Machine-learning estimates, not calculations

AlN, As_Al-Ti_Al complex by estimated HSE (remark: shallow levels aren't counted) => (-/2-) double acceptor level below the conduction band 0.67 eV
ZrHfO₄ [#7], Ca_Hf-Li_Hf complex, atomically ordered alloy by ML-HSE (remark: shallow levels aren't counted) => (-/2-) double acceptor level below the conduction band 4.07 eV
diamond cubic Si [Fd-3m], Ag on Si's site next to Se on Si's site by ML-predicted HSE (remark: shallow levels aren't counted) => (+/0) donor level below the conduction band 0.72 eV
molybdenite (MoS₂) [#194], In_Mo-W_Mo complex by ML-predicted HSE (remark: shallow levels aren't counted) => (-/2-) double acceptor level below the conduction band 0.98 eV
β-Ga₂O₃, Ti_Ga-Feᵢ complex by surrogate HSE (remark: shallow levels aren't counted) => (3+/2+) triple donor level below the conduction band 2.45 eV
monoclinic HfO2 [P21/c], Na on Hf's site next to W on Hf's site by estimated HSE (remark: shallow levels aren't counted) => (+/-) transition level below the conduction band 4.56 eV
GaN, As_Ga-Nᵢ complex by estimated HSE (remark: shallow levels aren't counted) => (0/-) acceptor level below the conduction band 0.3 eV
ZnGaInO₄ [#10], As_O-Hf_In complex, atomically ordered alloy by ML-predicted HSE (remark: shallow levels aren't counted) => (2+/+) double donor level below the conduction band 1.4 eV
monoclinic ZrO₂, S_O-Nᵢ complex by surrogate HSE (remark: shallow levels aren't counted) => (-/2-) double acceptor level below the conduction band 1.54 eV
4H-SiC, W_C-Oᵢ complex by surrogate HSE (remark: shallow levels aren't counted) => (0/-) acceptor level below the conduction band 0.44 eV
sapphire (Al₂O₃), La_Al-Ta_Al complex by ML-HSE (remark: shallow levels aren't counted) => (0/-) acceptor level below the conduction band 0.93 eV
cubic Y2O3 [Ia-3], Cl on O's site next to N on O's site by surrogate HSE (remark: shallow levels aren't counted) => (3+/+) transition level below the conduction band 3.97 eV
low quartz (SiO₂), defect pair of Cu at an interstitial site and vanadium at an interstitial site by ML-estimated HSE (remark: shallow levels aren't counted) => (4+/3+) transition level below the conduction band 7.07 eV
ZnO, Ge_Zn-Re_Zn complex by ML-HSE (remark: shallow levels aren't counted) => (4+/3+) transition level below the conduction band 1.35 eV
hexagonal La2O3 [P-3m1], Ga on La's site next to a vacancy of O by surrogate HSE (remark: shallow levels aren't counted) => (2-/3-) triple acceptor level below the conduction band 0.39 eV
h-BN [P63/mmc], Ti on B's site next to a vacancy of N by ML-estimated HSE (remark: shallow levels aren't counted) => (2+/+) double donor level below the conduction band 4.79 eV
zinc-blende ZnS [#216], Mnᵢ-Sᵢ complex by estimated HSE (remark: shallow levels aren't counted) => (2+/+) double donor level below the conduction band 2.47 eV
GaP, Ca_Ga-F_P complex by ML-estimated HSE (remark: shallow levels aren't counted) => (0/-) acceptor level below the conduction band 0.78 eV
GaAs, In_Ga-Ta_Ga complex by surrogate HSE (remark: shallow levels aren't counted) => (2+/+) double donor level below the conduction band 0.75 eV